Estimated by a model fitted to DFT

According to ML-predicted r2SCAN+rVV10, tetragonal TaRu(101)/tetragonal dititanium nitride (210) has an interface separation energy of 4.1 J/m². At the ML-predicted r2SCAN+rVV10 level, rhombohedral bismuth selenide (0001)/monoclinic hafnium trisulfide (001) shows an interface separation energy of 0.3 J/m².